Predictions of a model fitted to DFT for real and hypothetical materials

[ML-DFT (r2SCAN)] SnGe2Si in I-42d, at 300 K: lattice component of thermal diffusivity = 20.9 mm²/s
[ML-DFT (r2SCAN)] BaMg2Ga4Ge in R-3m: root mean square (RMS) electron velocity on the Fermi surface = 7.9 ×10⁵ m/s
[ML-r2SCAN shifted to the HSE06 gap] MgNiGe2F12 in P-42m: direct absorption onset at α = 1 μm⁻¹ = 6.93 eV
[ML-DFT (r2SCAN)] Na2CF6 in P321: modulus of elasticity in tension = 20.8 GPa